Estimated by a model fitted to DFT

Formula, Space group, Case, Method, Remark, Result
zircon-type ZrSiO4, -, La-on-Zr substitution with the C_i defect as its nearest neighbour, ML-HSE06, shallow levels aren't counted, E(-1/-2) − E_VBM 4.99 eV
monoclinic ZrO2, -, Fe_Zr-F_i complex, ML-HSE06, -, charge-conserving binding energy for Fe_Zr(0) + F_i(0) → Fe_Zr–F_i(0) 0.58 eV
α-Al2O3, -, "Ge atom occupying an Al site next to an extra, interstitial Fe atom", ML-predicted HSE06, -, "energy lowering upon pairing, Ge_Al(-1) + Fe_i(0) → Ge_Al–Fe_i(-1) 0.86 eV"
Si2N2O, Cmc21, "Se on O's site next to interstitial vanadium (V, which isn't a vacancy)", ML-estimated HSE06, shallow levels aren't counted, (+2/+3) charge transition level above the VBM 0.63 eV
zinc-blende GaAs, F-43m, Fe on Ga's site next to interstitial As, surrogate HSE06, shallow levels aren't counted, 0/-1 thermodynamic level (from VBM) 1.1 eV
h-BN, -, Nb_B-Sc_B complex, ML-estimated HSE06, shallow levels aren't counted, transition level above valence band (0/-1) 4.61 eV
germanium, -, one Al atom in place of a host Ge atom directly beside the Mg-on-Ge substitution, ML-predicted HSE06, shallow levels aren't counted, location of ε(-1/-2) above the valence band edge 0.3 eV
GeO2, P3121, "Cu in interstitial configuration, q = 0, α-quartz", ML-r2SCAN, -, rate-limiting migration barrier 0.26 eV
α-quartz SiO2, P3221, Ag on Si's site next to N on O's site, surrogate HSE06, -, "complex binding energy, Ag_Si(-2) + N_O(-1) → Ag_Si–N_O(-3) -0.41 eV"
silicon, -, N_Si-Cr_i complex, ML-HSE06, -, binding energy of the +1 complex 1.19 eV
MgO, Fm-3m, Li_Mg substitutional defect adjacent to the N_i defect, ML-predicted HSE06, -, energy released by the reaction Li_Mg(-1) + N_i(+2) → Li_Mg–N_i(+1) 1.8 eV
HfZrO4, Pc, "Be on the Hf sublattice and an extra N atom between lattice sites side by side, an ordered alloy", surrogate HSE06, -, energy released by the reaction Be_Hf(-2) + N_i(-1) → Be_Hf–N_i(-3) 0.15 eV
β-Si3N4, -, Sc at a Si site beside a B_Si substitution, surrogate HSE06, shallow levels aren't counted, location of ε(-1/-2) above the valence band edge 1.82 eV
ZnS, F-43m, "W migration by the interstitial mechanism, zinc-blende, charge +1", ML-r2SCAN, -, kinetic barrier to long-range diffusion 1.08 eV
CaF2, Fm-3m, first-neighbour pair formed by Ta on the Ca sublattice and Hf at a site normally held by Ca, surrogate HSE06, -, binding energy (positive if they attract) (Hf_Ca(+1) + Ta_Ca(+1) → Hf_Ca–Ta_Ca(+2)) 0.19 eV
C, Fd-3m, interstitial Be next to interstitial Co, ML-HSE06, -, energy released by the reaction Be_i(0) + Co_i(0) → Be_i–Co_i(0) 1.34 eV
"crystalline InGaZnO4, with Ga and Zn ordered in rows", -, Be_Ga-Sn_Ga pair, ML-predicted HSE06, shallow levels aren't counted, +1/0 level below the conduction band minimum 2.57 eV
zinc-blende GaP, -, Ca_Ga-Te_P pair, ML-HSE06, -, binding energy with pair and constituents neutral 2.65 eV
wurtzite GaN, -, Re atom occupying a Ga site beside Be on the Ga site, ML-predicted HSE06, -, binding energy for E_F pinned at the conduction band's bottom -0.01 eV
wurtzite AlN, -, Mn_i defect as a nearest neighbour of the Mg_Al substitutional defect, ML-predicted HSE06, -, binding energy (positive if they attract) (Fermi level at the valence band's top) 1.62 eV
4H-SiC, -, first-neighbour pair formed by the I_Si substitutional defect and a single Mn interstitial, ML-estimated HSE06, shallow levels aren't counted, position of the +4/+3 level above the VBM 0.25 eV
LiTaO3, R3c, "migration of interstitial As, rhombohedral, charge +1", estimated r2SCAN, -, diffusion barrier 1.02 eV
o-HfO2, Pca21, Si on O's site next to interstitial H, ML-HSE06, -, binding energy (positive if they attract) (Fermi level at the host's own trapped hole's level) -1.07 eV
beta-Ga2O3, -, 1NN complex of a single N atom replacing O with one Nb atom in place of a host Ga atom, surrogate HSE06, -, binding energy with the Fermi level at mid-gap 1.05 eV